Formula; Symmetry; Method; Result
RbSm3F10; Pm, No. 6; ML-DFT (r2SCAN); hole effective mass m_h* 12.6 m₀
monopotassium phosphate; P63mc, No. 186; ML-DFT (r2SCAN); hole effective mass m_h* 6.3 m₀
CsLa6TlAs2O14; I-4m2, No. 119; ML-r²SCAN+U; hole effective mass m_h* 3.18 m₀
Be8Ga14SO28; P-1, No. 2; ML-r²SCAN+rVV10, averaged at 300 K; average hole effective mass 4.6 m₀
Ra(PF6)F; P-1, No. 2; ML-DFT (r2SCAN); hole effective mass m_h* 6.5 m₀
Rb3Y2SbTe6; C2/m, No. 12; ML-r²SCAN+rVV10; hole effective mass m_h* 1.32 m₀
Rb2Pb2USe6; C2/m; ML-r²SCAN+rVV10; hole effective mass m_h* 1.22 m₀
Sr2ZnPoO6; C2/m, No. 12; ML-DFT (r2SCAN); hole effective mass m_h* 1.20 m₀
Zn3Ti2O7; Pbcn; ML-DFT (r2SCAN); hole effective mass m_h* 2.49 m₀
FrSr(BH4)3; P21212, No. 18; ML-DFT (r2SCAN); hole effective mass m_h* 4.6 m₀
TeS; Fddd, No. 70; ML-r²SCAN+rVV10; hole effective mass m_h* 0.58 m₀
RbGdS2; R-3m, No. 166; ML-r²SCAN+rVV10; hole effective mass m_h* 1.07 m₀
Cs6K2NaAlH3F9; P4mm, No. 99; ML-r²SCAN+rVV10; hole effective mass m_h* 2.85 m₀
La3Mo4O12; P1; ML-r²SCAN+U; hole effective mass m_h* 6.2 m₀
CuZn2V2O8; P-1; ML-r²SCAN+U; hole effective mass m_h* 6.9 m₀
C10H6Ag2Sr10O6; C2/c; ML-r²SCAN+rVV10; hole effective mass m_h* 1.90 m₀
BaMg2F8; C2/m, No. 12; ML-DFT (r2SCAN); hole effective mass m_h* 5.2 m₀
TaTl6V2CrS12; P-43m; ML-r²SCAN+rVV10; hole effective mass m_h* 1.83 m₀
BaCaSe2; R3m, No. 160; ML-r²SCAN+rVV10; hole effective mass m_h* 0.82 m₀
Rb2Na2GeO4; Pbca, No. 61; ML-DFT (r2SCAN); hole effective mass m_h* 15.7 m₀
Ga2SnSe4; I-4; ML-HSE06 with spin-orbit coupling where it matters, averaged at 300 K, over all directions; average hole effective mass (HSE06) 0.68 m₀
Al10Zn2CdTe9As6; P-1, No. 2; ML-DFT (r2SCAN); hole effective mass m_h* 0.80 m₀
CsMn(CO3)2; P-1; ML-r²SCAN+U; hole effective mass m_h* 9.1 m₀
CsRbPdBr4; P6322, No. 182; ML-DFT (r2SCAN); hole effective mass m_h* 10.9 m₀